Within ML-r2SCAN+rVV10, SrNa2Br4 (space group Imma, No. 74) is found to have an electron effective mass of 0.38 m_e. Within ML-r2SCAN+rVV10, ThNi2(0001) on Li2CeP2(0001) (remark: this method failed a lab check) is found to have a work of separation of 2.02 J/m². Within ML-DFT-r2SCAN, the (105) surface of ScLaAs (space group I4/mmm) is found to have a work function of 2.91 eV. Ge–Sb–Se glass (22 at.% Ge, 7 at.% Sb and 71 at.% Se) was studied in an ML model of a learned potential, where its density equals 4.16 g/cm³. Within ML-r2SCAN+rVV10, the (20-21) ordered Mg2.5Zn0.5Sb2 surface (space group P3m1, No. 156) (from the bulk band edges) is found to have an ionization potential of 4.24 eV. Cs(100) on Bi2Se3O10(110) was studied in ML-r2SCAN+rVV10 (remark: this method failed a lab check), where its work of separation equals 0.98 J/m². the (0001) ilmenite-type SnCaO3 surface was studied in ML-r2SCAN+rVV10, where its ionization potential equals 4.32 eV. the interface between ZrN and AlGaAs2(110) was studied in ML-r2SCAN with HSE06 band edges (remark: this method failed a lab check), where its electron barrier equals 0.89 eV. Within ML-r2SCAN with HSE06 band edges, a H interstitial (H_i) in ordered Zr0.75Ti0.25O2 (space group P-1, No. 2) (remark: further charges may be stable) is found to have a transition level above valence band (+1/0) of 3.67 eV. Within ML-DFT-r2SCAN, the (10-11) surface of V5Si3 (space group P63/mcm) is found to have a work function of 4.07 eV. the (22-1) Zn2Ag7Pd3 surface (space group C2/m, No. 12) was studied in ML-DFT-r2SCAN, where its surface energy equals 1.08 J/m2. KTa0.25Sb0.75O3/PbTiO3 on BiScO3(001) was studied in an ML model of a dielectric-dependent hybrid with spin–orbit coupling (remark: this method failed a lab check), where its electron barrier from the first layer into the second equals 1.05 eV.